{"compound": "junction between β-AlIn₀.₅Ga₀.₅O₃ and β-Al₀.₇₅In₀.₅Ga₀.₇₅O₃, strained to β-AlGaO₃ (001)", "method": "an ML model of a dielectric-dependent hybrid+SOC", "remark": "this method failed a lab check", "valence band step from β-Al₀.₇₅In₀.₅Ga₀.₇₅O₃ to β-AlIn₀.₅Ga₀.₅O₃ [eV]": -0.08}
{"compound": "junction between K₀.₅Na₀.₅TaO₃ and Ba₀.₅Sr₀.₅ZrO₃, strained to SrTiO₃ (001)", "method": "an ML model of a dielectric-dependent hybrid+SOC", "remark": "this method failed a lab check", "valence band step from Ba₀.₅Sr₀.₅ZrO₃ to K₀.₅Na₀.₅TaO₃ [eV]": 0.06}
{"compound": "YInO3/LaScO3 on SrTiO3(001)", "method": "an ML model of a dielectric-dependent hybrid+SOC", "remark": "this method failed a lab check", "valence band step from LaScO₃ to YInO₃ [eV]": 0.17}
{"compound": "junction between SrHfO₃ and Ba₀.₅Sr₀.₅HfO₃, strained to CaTiO₃ (001)", "method": "an ML model of a dielectric-dependent hybrid+SOC", "remark": "this method failed a lab check", "valence band step from Ba₀.₅Sr₀.₅HfO₃ to SrHfO₃ [eV]": 0.00}
{"compound": "junction between LaAl₀.₅Lu₀.₅O₃ and NaSbO₃, strained to SrGeO₃ (001)", "method": "an ML model of a dielectric-dependent hybrid+SOC", "remark": "this method failed a lab check", "valence band step from NaSbO₃ to LaAl₀.₅Lu₀.₅O₃ [eV]": 1.29}
{"compound": "junction between β-Al₁.₅Ga₀.₅O₃ and β-Al₀.₇₅Ga₁.₂₅O₃, strained to β-AlGaO₃ (001)", "method": "an ML model of a dielectric-dependent hybrid+SOC", "remark": "this method failed a lab check", "valence band step from β-Al₀.₇₅Ga₁.₂₅O₃ to β-Al₁.₅Ga₀.₅O₃ [eV]": -0.23}
{"compound": "junction between LaGa₀.₇₅Lu₀.₂₅O₃ and PbZr₀.₇₅Ti₀.₂₅O₃, strained to K₀.₅Ag₀.₅NbO₃ (001)", "method": "an ML model of a dielectric-dependent hybrid+SOC", "remark": "this method failed a lab check", "valence band step from PbZr₀.₇₅Ti₀.₂₅O₃ to LaGa₀.₇₅Lu₀.₂₅O₃ [eV]": -0.75}
{"compound": "Y0.5Bi0.5Al0.25In0.75O3/BaTiO3 on KTaO3(001)", "method": "an ML model of a dielectric-dependent hybrid+SOC", "remark": "this method failed a lab check", "valence band step from BaTiO₃ to Y₀.₅Bi₀.₅Al₀.₂₅In₀.₇₅O₃ [eV]": 0.68}